Provenance: each value below was estimated by a machine-learned model emulating the named method, and none was calculated or measured. Some random noise has been added.

Next is a single S atom replacing Si at the Ta (bcc)/Si(001) interface (remark: an idealized interface), where ML-predicted r2SCAN puts the segregation energy (minimum dopant energy over interface sites minus its energy within the semiconductor) at about -2.3 eV.
We report the ML-predicted r2SCAN segregation energy for the Fe3Si (D03)/Si(111) interface with the S_Si substitutional defect (remark: an idealized interface) as -2.2 eV.
ML-predicted r2SCAN puts the minimum segregation energy (interface minus semiconductor interior, at the most favourable site) for the Zn_Si substitutional defect at the boundary between Si(001) and a film of ZrNi2Si2 (relaxed from COD 1530965) (remark: an idealized interface) at -1.79 eV.
For reference, the ML-predicted r2SCAN segregation energy (dopant energy at the best interface site minus that inside the semiconductor) for an interstitial Zr atom where Ni3Ge meets Si(110) (remark: an idealized interface) is -3.0 eV.
Density functional theory with ML-predicted r2SCAN puts the dopant segregation energy for an interface between ScRh3 (relaxed from COD 2310176) and Si(110) containing Ta at an interstitial site (remark: an idealized interface) at -3.4 eV.
Estimated dopant segregation energy (positive if the dopant prefers the semiconductor interior to every interface site) for S occupying one Si site at the interface that Si3Ge(001) forms with amorphous Al2O3 (remark: an idealized interface; a learned potential made the glass) (ML-predicted r2SCAN): -1.64 eV.
Estimated segregation energy per dopant atom for Nb at an interstitial site where Sc meets Ge(110) (remark: an idealized interface) (ML-predicted r2SCAN): about -2.9 eV.
